Neural-network predictions for materials that may not exist:

Ga₂SiN₃ (P31m, no. 157) by ML-DFT (r2SCAN) -> estimated band-gap energy 2.2 eV
Hf3Zn3Cu4Ag12 (Cm) by ML-DFT (r2SCAN) -> estimated band-gap energy 0.0 eV
CsTlCaO₃ (Cmcm, no. 63) by ML-r2SCAN+rVV10 -> estimated band-gap energy 1.7 eV
LaMo₆N₉ (P6̄2m, no. 189) by ML-DFT (r2SCAN) -> estimated band-gap energy 0.0 eV